Surrogate-model predictions

1. Fm-3m TiC(100) with a Pm-3m ScAl3(100) overlayer: ML-predicted r²SCAN+rVV10 ideal work of separation 2.39 J/m^2
2. Im-3m Nb(110) with a R32 Ni3S2(01-12) overlayer: ML-predicted r²SCAN+rVV10 ideal work of separation 3.68 J/m^2
3. Pnma SnS(100) with a Pm-3m NbIr3(100) overlayer: ML-predicted r²SCAN+rVV10 (remark: this method failed a lab check: work of separation) ideal work of separation 2.24 J/m^2
4. Pbcn Mo2C(101) with a C2/m CoGe(110) overlayer: ML-predicted r²SCAN+rVV10 ideal work of separation 4.19 J/m^2
5. R-3m RbYS2(0001) with a P4/nmm ZrSiS(001) overlayer: ML-predicted r²SCAN+rVV10 (remark: this method failed a lab check: work of separation) ideal work of separation 0.26 J/m^2
6. I-42d AgInSe2(101) with a F-43m AlSb(110) overlayer: ML-predicted r²SCAN+rVV10 ideal work of separation 0.8 J/m^2
7. P4_2/mnm MnF2(100) with a Cmcm TiSi2(010) overlayer: ML-predicted r²SCAN+rVV10 (remark: this method failed a lab check: work of separation) ideal work of separation 1.46 J/m^2
8. Fd-3m LaNi2(111) on P-3m1 Pr2O2S(0001): ML-predicted r²SCAN+rVV10 (remark: this method failed a lab check: work of separation) ideal work of separation 1.24 J/m^2